Calculated results with some random noise added

approximate HSE06 run on 2H-WS2, first-neighbour pair formed by Re substituting for W and O substituting for S (remark: the donor level of Re_W is probably too deep) finished: stabilization energy of the pair in O_S(0) + Re_W(+1) → O_S–Re_W(+1) = -0.3 eV
approximate HSE06 run on polar orthorhombic HfO2, N on O's site next to Ta on Hf's site finished: pair binding energy at total charge +2 = 0 eV
approximate HSE06 run on orthorhombic Si2N2O, Cr interstitial carrying total charge +1, unpaired electrons: 5 finished: energy barrier for diffusion (excluding formation) (along [0 0 1]) = 0.59 eV
approximate HSE06 run on zircon, ZrSiO4, Y at a site normally held by Zr with La substituting for Zr as its nearest neighbour finished: energy of the -1/-2 transition above the valence band top = 0.8 eV
approximate HSE06 run on hexagonal La2O3, complex of Y substituting for La and interstitial O finished: energy lowering upon pairing, Y_La(0) + O_i(0) → Y_La–O_i(0) = 0.28 eV
approximate HSE06 run on monoclinic ZrO2, Ge_Zr-Y_Zr pair finished: binding energy associated with Ge_Zr(-2) + Y_Zr(-1) → Ge_Zr–Y_Zr(-3) = -0.05 eV
approximate HSE06 run on silicon, In on Si's site next to Se on Si's site finished: binding energy for all-neutral constituents = 1.89 eV
approximate r2SCAN run on Nb (Im-3m), Mn on the Nb site paired with a Nb vacancy, bcc finished: hopping barrier for long-range diffusion (in all three dimensions) = 0.85 eV
approximate HSE06 run on In0.5Ga0.5As, with In and Ga in alternate (001) planes (the real alloy is mostly random), substitutional Si on the In site and the Si-on-Ga substitution side by side (remark: Si_Ga–Si_In(+2) can rearrange into a lower defect) finished: binding energy in the neutral charge state = -0.36 eV
approximate HSE06 run on beta-Ga2O3 (C2/m), Li atom at an interstitial site beside C replacing an O atom (remark: the host may rearrange around C_O–Li_i(+3)) finished: E(+3/+1) − E_VBM = 1.73 eV
approximate r2SCAN run on rock-salt TiC, Ag_Ti–V_Ti complex (remark: The search reached its limit of time before it had tried every likely hop, so a lower path is likelier than usual; The C atoms round a vacancy of Ti can bond to each other in many ways, of which a search meets only some) finished: migration enthalpy (in all three dimensions) = 5.52 eV
approximate HSE06 run on α-quartz SiO2 (P3221), Hf occupying one Si site with the Cu_i defect as its nearest neighbour finished: location of ε(+2/+1) above the valence band edge = 1.4 eV